Estimates, from a fitted model

Working with FeSi3Ir6? Remember its ML-estimated melting point is 1747 kelvin.